Estimates, from a fitted model

Columns: ML-estimated Debye temperature θ_D [K]; ML-estimated shear modulus G [GPa]; ML-estimated bulk modulus [gigapascals]; ML-estimated highest optical mode frequency [cm⁻¹]
CaIr3: 240 79 195 242
LaVAsO0.98F0.02: 310 46.5 94 439
GaN0.92O0.08: 600 108 196 732
Mg0.97Ca0.03F2: 610 51 99 528
CuTe3.93Ir2Se0.07: 160 25.5 83 212
EuNbIn5: 220 39.7 65 195
Tm0.63Ho0.27Fe6Sn6: 340 60 110 284
Re6.8Rh0.2B3: 410 167 384 521